Machine-learning estimates, not calculations

Q: What does ML-r²SCAN+rVV10 give for a hexagonal TaSi<sub>2</sub>(10-10)/tetragonal Ti<sub>5</sub>Si<sub>4</sub>(101) stack?
A: The work of interfacial separation is 3.77 J/m^2.

Q: What does ML-r²SCAN+rVV10 give for a hexagonal HfB<sub>2</sub>(11-20)/hexagonal Pd<sub>2</sub>Ge(10-10) stack?
A: The work of interfacial separation is 3.38 J/m^2.

Task: estimate the ML-r²SCAN+rVV10 result for a Ruddlesden-Popper Ba<sub>2</sub>ZrS<sub>4</sub>(001)/SiO<sub>2</sub>(110) (I-42d) stack.
Answer: work of interfacial separation 1.83 J/m^2

Task: estimate the ML-r²SCAN+rVV10 result for P42/mnm V8N(100) on P42/nmc HfO2(100) (remark: this method failed a lab check: work of separation).
Answer: work of interfacial separation 2.42 J/m^2

Q: What does ML-r²SCAN+rVV10 give for a B2 HoMg(110)/TiSi<sub>2</sub>(021) (Cmcm) stack?
A: The work of interfacial separation is 2.69 J/m^2.

Q: What does ML-r²SCAN+rVV10 give for a hexagonal Ti(0001)/cubic CdF<sub>2</sub>(111) stack (remark: this method failed a lab check: work of separation)?
A: The work of interfacial separation is 3.02 J/m^2.

Q: What does ML-r²SCAN+rVV10 give for an orthorhombic Ru<sub>2</sub>Si(001)/trigonal ZrS<sub>2</sub>(0001) stack (remark: this method failed a lab check: work of separation)?
A: The work of interfacial separation is 1.27 J/m^2.

Q: What does ML-r²SCAN+rVV10 give for a tetragonal Ti<sub>5</sub>Se<sub>4</sub>(110)/cubic Fe(111) stack?
A: The work of interfacial separation is 1.98 J/m^2.

Q: What does ML-r²SCAN+rVV10 give for a film of Ir(001) on AlPO<sub>4</sub>(10−12) (berlinite type) (remark: this method failed a lab check: a work of adhesion's change between two substrates)?
A: The work of separation (WoS) is 0.94 J/m^2.

Task: estimate the ML-r²SCAN+rVV10 result for I4/mmm Pa(110) on Fd-3m ZrW2(110).
Answer: work of interfacial separation 4.49 J/m^2

Q: What does ML-r²SCAN+rVV10 give for a tetragonal ZrAl<sub>3</sub>(001)/monoclinic CoGe(001) stack?
A: The work of interfacial separation is 4.03 J/m^2.

Task: estimate the ML-r²SCAN+rVV10 result for a trigonal SiO<sub>2</sub>(10-10)/tetragonal CdSnAs<sub>2</sub>(110) stack.
Answer: work of interfacial separation 1.41 J/m^2

Q: What does ML-r²SCAN+rVV10 give for Pm-3m FeRh(110) on P4/mmm K2PdCl4(201) (remark: this method failed a lab check: work of separation)?
A: The work of interfacial separation is 1.1 J/m^2.

Task: estimate the ML-r²SCAN+rVV10 result for a 1T-PdTe<sub>2</sub>(0001)/rhombohedral Fe<sub>2</sub>O<sub>3</sub>(01-12) stack (remark: this method failed a lab check: work of separation).
Answer: work of interfacial separation 0.46 J/m^2

Q: What does ML-r²SCAN+rVV10 give for a tetragonal WSi<sub>2</sub>(001)/Chevrel-phase Mo<sub>3</sub>Te<sub>4</sub>(10-11) stack?
A: The work of interfacial separation is 1.21 J/m^2.

Task: estimate the ML-r²SCAN+rVV10 result for a hexagonal Ti<sub>2</sub>GaC(0001)/rhombohedral NiCl<sub>2</sub>(0001) stack (remark: this method failed a lab check: work of separation).
Answer: work of interfacial separation 0.62 J/m^2

Q: What does ML-r²SCAN+rVV10 give for Fm-3m Pt(110) on Amm2 BaTiO3(100) (remark: this method failed a lab check: work of separation)?
A: The work of interfacial separation is 1.81 J/m^2.

Task: estimate the ML-r²SCAN+rVV10 result for an AuCu3-type TmIn<sub>3</sub>(111)/cubic RbCl(100) stack (remark: this method failed a lab check: work of separation).
Answer: work of interfacial separation 0.36 J/m^2

Q: What does ML-r²SCAN+rVV10 give for P42/mnm CoGa3(111) on Cmmm BiTi8O7(010)?
A: The work of interfacial separation is 1.61 J/m^2.

Q: What does ML-r²SCAN+rVV10 give for P4132 Ta3Al2C(110) on Im-3m Li(100)?
A: The work of interfacial separation is 2.24 J/m^2.

Task: estimate the ML-r²SCAN+rVV10 result for P42/n Nb3Si(100) on P63/mmc Tl(10-10).
Answer: work of interfacial separation 1.87 J/m^2

Q: What does ML-r²SCAN+rVV10 give for a rhombohedral Sb(01-15)/orthorhombic Bi<sub>2</sub>O<sub>2</sub>S(110) stack (remark: this method failed a lab check: work of separation)?
A: The work of interfacial separation is 0.29 J/m^2.

Task: estimate the ML-r²SCAN+rVV10 result for Pnma YCuS2(100) on R-3m RbHoS2(10-14).
Answer: work of interfacial separation 0.59 J/m^2

Task: estimate the ML-r²SCAN+rVV10 result for a film of Ni(111) on NaF(001) (rock salt type) (remark: this method failed a lab check: a work of adhesion's change between two substrates).
Answer: work of separation (WoS) 0.42 J/m^2